Estimated by a model fitted to DFT

## rhodium(111)/sodium oxide (110) interface
estimated r2SCAN+rVV10 results
remark: this method failed a lab check: a work of adhesion's change between two substrates
ideal work of separation: 1.42 J m-2

## P6_3/mmc cobalt(10-10)/Cmcm zirconium disilicide (021)
estimated r2SCAN+rVV10 results
ideal work of separation: 3.62 J m-2

## Pm-3n Nb3Te(100) on Fm-3m BaSe(100)
estimated r2SCAN+rVV10 results
remark: this method failed a lab check: work of separation
ideal work of separation: 1.03 J m-2

## I-42m Cu2ZnSiTe4(110)/P-4m2 AlInAs2(100) [zincblende (110)]
estimated r2SCAN+rVV10 results
ideal work of separation: 0.82 J m-2

## P-6m2 tungsten carbide (11-20)/C2/m Pt3Si(11-1)
estimated r2SCAN+rVV10 results
ideal work of separation: 4.77 J m-2

## Pm-3m AuZn(110) on Fm-3m NaF(100)
estimated r2SCAN+rVV10 results
remark: this method failed a lab check: work of separation
ideal work of separation: 0.43 J m-2

## P6_3/mmc titanium silicon carbide (0001)/Fd-3m LaRh2(110)
estimated r2SCAN+rVV10 results
ideal work of separation: 4.78 J m-2

## Cmmm Nb5B6(010)/Im-3m chromium(111)
estimated r2SCAN+rVV10 results
ideal work of separation: 4.14 J m-2

## Fm-3m nickel disilicide (111)/P6_3/mmc nickel antimonide (10-10)
estimated r2SCAN+rVV10 results
ideal work of separation: 1.27 J m-2

## I4/mmm indium(101)/P6_3/mmc nickel arsenide (10-10)
estimated r2SCAN+rVV10 results
ideal work of separation: 1.43 J m-2

## Ibam V6Si5(011)/Fm-3m LaMg3(110)
estimated r2SCAN+rVV10 results
ideal work of separation: 2.36 J m-2

## Pm-3m TaIr3(100)/F-43m indium phosphide (100)
estimated r2SCAN+rVV10 results
remark: this method failed a lab check: work of separation
ideal work of separation: 3.53 J m-2

## I4/mmm NbPd3(001)/Cmc2_1 strontium pyroniobate (010)
estimated r2SCAN+rVV10 results
remark: this method failed a lab check: work of separation
ideal work of separation: 1.82 J m-2

## P6_3/mmc Ti2GaN(0001)/R-3c gallium oxide (01-12)
estimated r2SCAN+rVV10 results
remark: this method failed a lab check: work of separation
ideal work of separation: 4.22 J m-2

## Pnma antimony selenide (101)/R-3m KTbS2(10-14)
estimated r2SCAN+rVV10 results
ideal work of separation: 0.36 J m-2

## R-3m PdCoO2(01-15)/P-3m1 platinum ditelluride (0001)
estimated r2SCAN+rVV10 results
ideal work of separation: 1.62 J m-2